{"formula": "film of K on 3C-SiC(001)", "xc": "ML-r²SCAN", "interface energy per unit area [J m⁻²]": 1.87}